I4/mmm WSi2(001) on Fd-3m C(110) was studied in ML-r2SCAN+rVV10, where its shortest distance across equals 1.87 Å.

Fm-3m Ag(111) on P63mc InN(10-10) was studied in ML-r2SCAN+rVV10, where its shortest distance across equals 2.27 Å.

a TiAl(101) (P4/mmm)/CaCd2P2(0001) (P-3m1) junction was studied in ML-r2SCAN+rVV10, where its shortest distance across equals 2.55 Å.

Within ML-r2SCAN+rVV10, a PdSe2(001) (Pbca)/LaCd(111) (Pm-3m) junction is found to have a shortest distance across of 2.71 Å.

Fm-3m Cu(111) on Pm-3m LaSn3(111) was studied in ML-r2SCAN+rVV10, where its shortest distance across equals 2.58 Å.

a CoGe2(110) (Cmce)/MgO(100) (Fm-3m) junction was studied in ML-r2SCAN+rVV10, where its shortest distance across equals 2.06 Å.

Within ML-r2SCAN+rVV10, a ZnGeN2(010) (Pna2_1)/AgTcO4(112) (I4_1/a) junction is found to have a shortest distance across of 1.87 Å.

Within ML-r2SCAN+rVV10, a Cu2MgSiS4(010) (Pmn2_1)/TaON(100) (P2_1/c) junction is found to have a shortest distance across of 1.98 Å.

a Zr3Al3C5(0001) (P6_3/mmc)/Mo3B2(100) (P4/mbm) junction was studied in ML-r2SCAN+rVV10, where its shortest distance across equals 2.11 Å.

a MgTa2O6(100) (P4_2/mnm)/MoTe2(0001) (P6_3/mmc) junction was studied in ML-r2SCAN+rVV10, where its shortest distance across equals 3.18 Å.

Within ML-r2SCAN+rVV10, a La2O3(0001) (P-3m1)/Sr4P2O(001) (I4/mmm) junction is found to have a shortest distance across of 2.45 Å.

Within ML-r2SCAN+rVV10, I4/mmm TiAl3(001) on P63/mmc Nb4AlC3(0001) is found to have a shortest distance across of 2.70 Å.

F-43m CdSe(110) on R-3m Ba3V2O8(01-12) was studied in ML-r2SCAN+rVV10, where its shortest distance across equals 2.24 Å.

Within ML-r2SCAN+rVV10, a SrHfO3(101) (Pnma)/BiO2(111) (C2/c) junction is found to have a shortest distance across of 2.06 Å.

Im-3m Nb(100) on I41/amd Mo2N(001), fit 4 was studied in ML-r2SCAN+rVV10, where its shortest distance across equals 2.16 Å.

Within ML-r2SCAN+rVV10, a MoN(10-10) (P6_3mc)/Co2MnAl(111) (Fm-3m) junction is found to have a shortest distance across of 1.85 Å.

Pm-3m CoAl(110) on P4/nmm BaHI(001) was studied in ML-r2SCAN+rVV10, where its shortest distance across equals 2.69 Å.

Fm-3m TiC(100) on Pnma NiSi(001), fit 2 was studied in ML-r2SCAN+rVV10, where its shortest distance across equals 1.85 Å.

P4/mmm TiAlN2(001) [rock salt (100)] on P63/mmc Ru(0001) was studied in ML-r2SCAN+rVV10, where its shortest distance across equals 2.39 Å.

Within ML-r2SCAN+rVV10, R-3m BaGeF6(11-20) on P61 In2Se3(10-10) is found to have a shortest distance across of 2.29 Å.

a LaCuO2(01-12) (R-3m)/CaCN2(01-12) (R-3m) junction was studied in ML-r2SCAN+rVV10, where its shortest distance across equals 2.37 Å.

Within ML-r2SCAN+rVV10, a PtCoO2(01-12) (R-3m)/BiVO4(001) (Pbcn) junction is found to have a shortest distance across of 1.89 Å.

Within ML-r2SCAN+rVV10, Pm-3m YbHg(110) on F-43m BP(100) is found to have a shortest distance across of 2.53 Å.

Within ML-r2SCAN+rVV10, a BP(110) (F-43m)/As2Te3(001) (C2/m) junction is found to have a shortest distance across of 2.10 Å.

an As2SO6(001) (P2_12_12)/ZrS2(0001) (P-3m1) junction was studied in ML-r2SCAN+rVV10, where its shortest distance across equals 3.15 Å.

Within ML-r2SCAN+rVV10, Pnma YScO3(100) on Cmc21 SrBi2Ta2O9(100) is found to have a shortest distance across of 2.09 Å.

R-3m Bi(01-12) on R-3m YOF(0001) was studied in ML-r2SCAN+rVV10, where its shortest distance across equals 3.21 Å.

a MgO2H2(0001) (P-3m1)/ZnGa2O4(111) (Fd-3m) junction, lattice match 2 was studied in ML-r2SCAN+rVV10, where its shortest distance across equals 1.68 Å.

Within ML-r2SCAN+rVV10, a Pd3B(010) (Pnma)/ZnS(111)B (F-43m) junction, lattice match 4 is found to have a shortest distance across of 2.27 Å.

Fddd Ag2SO4(011) on P-3m1 SrMg2Bi2(10-11) was studied in ML-r2SCAN+rVV10, where its shortest distance across equals 2.03 Å.

Within ML-r2SCAN+rVV10, Cmc21 Ge2ON2(110) on I41/amd ZrSiO4(110) is found to have a shortest distance across of 1.83 Å.

a NaF(100) (Fm-3m)/Bi12GeO20(110) (I23) junction was studied in ML-r2SCAN+rVV10, where its shortest distance across equals 2.31 Å.